# ML estimates for materials that may not exist (not calculations)

ML-hybrid DFT (HSE06) run on Al11Sr8SbO24P2 (#81) finished: predicted bandgap energy = 3.05 eV